Ag₂GaBO₄ (space group R3̄m, no. 166)
functional: ML-r2SCAN + spin-orbit coupling
spin-splitting energy ΔE (CB): 0.0 meV

Hf₂In₃ (space group I4/mmm, no. 139)
functional: ML-r2SCAN
density of states at the Fermi level: 0.497 per eV per atom

Sr2NiTa3 (space group P6/mmm)
functional: ML-r2SCAN
CIE L*: 77.6

Na2Sc2Pd2H (space group P-4m2)
functional: ML-r2SCAN
net spin moment: 0.000 Bohr magnetons per atom

Sc₇Al₁₂NiIr (space group P1̄, no. 2)
functional: ML-r2SCAN
imaginary part of the interband dielectric function at 1.5 eV: 26.4

SrCu₂Se₂ (space group I4/mmm, no. 139)
functional: ML-r2SCAN shifted to the HSE06 gap
n(E ⊥ c) at 589 nm: 3.17

KGaGeS₄ (space group I4̄, no. 82)
functional: ML-r2SCAN
⟨ωph⟩: 209 1/cm

Ag2UO2(PO4)2 (space group C2/m)
functional: ML-r2SCAN
predicted direct band gap with SOC: 0.78 eV